These calculated values have been blurred a little, so none is exact.

Entry for the Sn–vacancy complex (Sn_In–v_O) in bixbyite indium sesquioxide (Ia-3): approximate DFT-r2SCAN ΔE relative to the closest pair (lowest found, q = +3, d = 4.98 Å) = about -0.25 eV.
In approximate DFT-HSE06, the metastable ε(+/2+) − Ev associated with Si on Hf's site next to interstitial O in HfZrO4 (Pc, an ordered alloy) is about 1.41 eV.
Within the approximate DFT-HSE06 approximation, the Ec − ε(2-/0) for the Al–Al complex (Al_Hf–Al_Zr) in HfZrO4 (hafnium zirconate) (Pc, an ordered alloy) (remark: the host may rearrange around Al_Hf–Al_Zr(0)) takes the value 4.1 eV.
Our approximate r²SCAN (VASP, relaxed) estimate of the n-SBH change for an amorphous Ti0.50(Si,Ge)0.50 contact on Si0.5Ge0.5 (sample 17) with In in place of the plane-1 Si atom at site 1 (adjacent to 1 Ti, 1 Ge and 3 Si) is about 0.14 eV.
In approximate HSE06 (VASP, unrelaxed), the E_seg relative to the bulk associated with Al for Si in plane 5 (site 3, with 4 Si as neighbours) at a contact of amorphous Ti0.50Si0.50 on Si, wide sample 3 is about -1.01 eV.
For the ΔE relative to the closest pair (lowest found, q = +1, d = 4.0 Å) of the Al–F complex (Al_Sc–F_O) in bixbyite scandium(III) oxide, approximate DFT-r2SCAN yields 0.22 eV.
The approximate DFT-HSE06 data give the migration energy (Em) for three-dimensional transport for P hopping between interstitial positions in Y2O3 (yttrium(III) oxide) (Ia-3, bixbyite, charge state +5) (remark: r2SCAN's barrier changed by -0.50 eV from the smaller supercell to the larger, so it may not be converged in the cell's size) as about 2.56 eV.
Property: Ec − ε(0/+); system: the La–Ti complex (La_Hf–Ti_Hf) in HfZrO4 (hafnium zirconate) (Pc, an ordered alloy) (remark: the host may rearrange around La_Hf–Ti_Hf(+1)); approximate DFT-HSE06 value: 5.19 eV.
Applied to Hf5Si3 on Si(110), with segregated Te (remark: this method failed its lab check), approximate r²SCAN with HSE06 band edges gives the p-SBH as 1.31 eV.
When Al- or In-site Mg at the In0.5Al0.5As-on-InP(001) interface (1.43×10¹⁴ per cm²) is treated with approximate DFT-r2SCAN, the segregation energy E_seg from the In0.5Al0.5As interior is about 0.0 eV.
Evaluating the E_bind (isolated defects minus complex) for neutral pair from neutral constituents for Ca on Al's site next to Zn on Al's site in wurtzite AlN (P63mc) with approximate DFT-HSE06 gives about 0.60 eV.
Property: conduction band lineup (top layer measured from the bottom layer); system: an In2Se3-oct/PbI2 van der Waals heterostructure; approximate r²SCAN+rVV10 with HSE06 band edges value: -0.8 eV.
According to approximate r²SCAN with HSE06 band edges, the p-SBH for a CaSi/Si (111) stack, with Sn segregation (remark: this method failed its lab check) equals 0.20 eV.
The predicted Ec − ε(0/+) for Ti substituting for Ge (Ti_Ge) in α-quartz germanium oxide (P3_121), using approximate DFT-HSE06, is 4.89 eV.
The change in band lineup (Al0.25Ga0.75N minus GaN) for Al- or Ga-site Sc at the Al0.25Ga0.75N-on-GaN(0001) interface (0.95×10¹⁴ per cm²), according to approximate DFT-r2SCAN, is 0.01 eV.
